Surrogate-model predictions for possibly hypothetical materials (not calculations)

[ML-HSE06] Be₂Ge₂AsP₃(001) in C2, from the bulk band edges: ionization potential = 5.09 eV
[ML-r2SCAN] BaAgAs(101̄1) in P6₃/mmc, from the bulk band edges: ionization potential = 2.24 eV
[ML-r2SCAN] V2O5 in C2/c, (100) surface, from the bulk band edges: ionization potential = 8.35 eV
[ML-r2SCAN+rVV10] OsS2 in C2/c, (010) surface, from the bulk band edges: ionization potential = 5.48 eV